compound, symmetry, system, method, remark, result
AuAl2(111)/ML MoSSe (S side down) contact, -, -, ML-r2SCAN+rVV10 with HSE06 band edges, this method failed a lab check, n-type Schottky barrier 0.4 eV
Ca3Co2Ni16As8, I4/mmm, (001) slab, ML-DFT-r2SCAN, -, ΔE_H2O* (r2SCAN) -0.8 eV
Dy5Al2Cr3Te5O30, P-1, (-111) slab, ML-r2SCAN+U, 4f levels left out, IP 5.9 eV
KAu2VSe4, Pnnm, -, ML-DFT-r2SCAN, -, electronic dielectric constant 7.2
HfRhGe, Pnma, "Rh and Ge on each other's sites, charge: 0", ML-DFT-r2SCAN, -, formation energy of a pair of neighbouring anti-site defects 2.0 eV
Ni2In3(0001) [P-3m1]/Rb2Se3(110) [Cmc21] contact, -, -, ML-r2SCAN+rVV10 with HSE06 band edges, this method failed a lab check, n-type Schottky barrier 0.6 eV
Sc8CuIn2, C2/m, -, ML-r2SCAN+rVV10, -, K0 68 GPa
Tl2EuI4, I4/mmm, -, ML-r2SCAN+rVV10, -, hole effective mass 26 m_0